Estimated by a model fitted to DFT

ML-r2SCAN+rVV10 predicts that Cr3C (010) on an AgAlS2 (101) substrate (remark: this method failed a lab check: work of separation) has a work of interfacial separation of 2.83 J/m². ML-r2SCAN+rVV10 gives NbSe2 (0001) on a NaTmS2 (10-14) substrate (remark: this method failed a lab check: work of separation) a work of interfacial separation of 0.38 J/m². ML-r2SCAN+rVV10 gives P42/mnm GeO2(100) on I4/mcm Ba3TiS5(001) a work of interfacial separation of 0.91 J/m². ML-r2SCAN+rVV10 predicts that P6/mmm YSi2(10-11) on R-3m RbTbSe2(0001) (remark: this method failed a lab check: work of separation) has a work of interfacial separation of 0.32 J/m². ML-r2SCAN+rVV10 predicts that Ti3AlN (111) on a TaS2 (0001) substrate has a work of interfacial separation of 2.72 J/m². ML-r2SCAN+rVV10 gives Fddd TiSi2(111) on I4/mmm In(101) a work of interfacial separation of 1.23 J/m². ML-r2SCAN+rVV10 predicts that Cmcm ScSi(010) on I4/mmm La2BiO2(103) has a work of interfacial separation of 1.42 J/m². ML-r2SCAN+rVV10 gives NdCd (100) on a LaRh2 (111) substrate a work of interfacial separation of 2.85 J/m². ML-r2SCAN+rVV10 gives ZrGe2 (010) on a t-HfO2 (001) substrate (remark: this method failed a lab check: work of separation) a work of interfacial separation of 1.43 J/m². ML-r2SCAN+rVV10 gives NiAl (110) on a HgF2 (110) substrate (remark: this method failed a lab check: work of separation) a work of interfacial separation of 2.88 J/m². ML-r2SCAN+rVV10 predicts that TlI (010) on a hexagonal CdS (10-10) substrate has a work of interfacial separation of 0.36 J/m². ML-r2SCAN+rVV10 predicts that Sr(111) on HfC(110) (rock salt structure) (remark: this method has passed no lab check, and failed one on pairs that react) has a work of separation (WoS) of 2.72 J/m². ML-r2SCAN+rVV10 gives P63mc CdSe(11-20) on Fm-3m Na2Se(110) a work of interfacial separation of 0.39 J/m². ML-r2SCAN+rVV10 predicts that SnSe2 (0001) on an InSe (0001) (P-6m2) substrate has a work of interfacial separation of 0.27 J/m². ML-r2SCAN+rVV10 gives Sn (100) on a Zn (0001) substrate a work of interfacial separation of 0.94 J/m². ML-r2SCAN+rVV10 predicts that ThO2 (110) on a LaOBr (001) substrate has a work of interfacial separation of 0.38 J/m².